{"compound": "1L tin selenide on a Nb2CS2 electrode", "method": "ML-r²SCAN+rVV10 with HSE06 band edges", "remark": "this method failed a lab check", "electron injection barrier [eV]": 1.57}
{"compound": "1L bismuth oxyiodide on a tantalum carbide (100) electrode", "method": "ML-r²SCAN+rVV10 with HSE06 band edges", "remark": "this method failed a lab check", "electron injection barrier [eV]": -0.61}